crystal & symmetry & system & method & remark & result \\
\hline
Cs2AgNbTe4 & Fddd, #70 & - & ML-r2SCAN+rVV10 & - & predicted bandgap 1.34 eV \\
Sn2SeO3 & P-1, #2 & - & ML-r2SCAN+rVV10 & - & predicted bandgap 0.83 eV \\
rock salt-type KBr (001) covered by Bi (0001) & - & - & ML-r2SCAN+rVV10 with HSE06 band edges & - & n-type Schottky barrier height 2.82 eV \\
Ba2Ti2O5 & Imma, #74 & - & ML-r2SCAN+U & - & E_f -3.16 eV/atom \\
Ti6CdGa4B2O22 & P2_1/c, #14 & - & ML-r2SCAN meta-GGA & - & E_f -2.74 eV/atom \\
Sr6Mg8Ag3Sn8 & I4_1/amd, #141 & (110) facet & ML-r2SCAN meta-GGA & - & electron work function 3.35 eV \\
Li4TeO5 & P-4c2, #116 & - & ML-PBEsol+U & without LO-TO splitting & ω_max(Γ) 754 1/cm \\
Nb6C5 & C2/m, #12 & - & ML-r2SCAN meta-GGA & - & electron-phonon resistivity at 300 K 32.8 micro-ohm cm \\